Estimated by a model fitted to DFT

With ML-HSE06, we obtain for Pt on Si's site next to interstitial N in 4H-SiC (P63mc) an association energy (positive = bound) for Pt_Si^1- + N_i^1- ⇌ (Pt_Si–N_i)^2- of 0.95 eV.

Calculations on B_Ge-Li_i in rutile germanium dioxide with estimated HSE06 yield an association energy (positive = bound) for neutral defects of 4.15 eV.

Calculations on Ag_Si-Pt_Si in silicon (Si) with estimated HSE06 yield an association energy (positive = bound) for Ag_Si^0 + Pt_Si^1+ ⇌ (Ag_Si–Pt_Si)^1+ of 1.46 eV.

With estimated HSE06, we obtain for Bi_Si-F_i in zinc-blende SiGe (an ordered alloy) an association energy (positive = bound) for Bi_Si^1+ + F_i^1- ⇌ (Bi_Si–F_i)^0 of 0.58 eV.